Crystal  Space group  System  Theory  Remark  Result
BaB2Se4  No. 66  Se-site Cl  ML-HSE  further charges may be stable  donor level (+/0) below E_c 0.50 eV
Li3Zn2AgSn2Se8  Cmm2  -  ML-r2SCAN+rVV10  -  band gap pressure coefficient 36 meV/GPa
Mn2Ru  No. 63  -  ML-r²SCAN  -  resistivity × MFP, worst axis 26.7 ×10⁻¹⁶ Ω m²
Sr6CaNb2O12  No. 11  -  ML-r²SCAN  -  band gap pressure coefficient 6 meV/GPa